Surrogate-model predictions

| Compound | Method | Remark | Work of separation [J/m²] |
|---|---|---|---|
| Hf(0001)–O-terminated PtCoO2(0001) interface | estimated r2SCAN+rVV10 | this method has passed no lab check, and failed one on pairs that react | 5.91 |
| Mo3Te4(01-12) on YAg(110) | estimated r2SCAN+rVV10 | - | 1.55 |
| YbPd(110) on CuInS2(101) | estimated r2SCAN+rVV10 | this method failed a lab check: work of separation | 2.19 |
| Fm-3m La(100) on Cmcm ScGe(111) | estimated r2SCAN+rVV10 | - | 1.78 |
| Pm-3m NiAl(110) on Pm-3m HfRu(100) | estimated r2SCAN+rVV10 | - | 4.07 |
| R-3m SrCN2(01-12) on F-43m ZnS(110) | estimated r2SCAN+rVV10 | - | 1.14 |
| LaOF(001) on Ba3In2O6(001) | estimated r2SCAN+rVV10 | - | 1.3 |
| RbAu(110) on BaO(100) | estimated r2SCAN+rVV10 | - | 0.45 |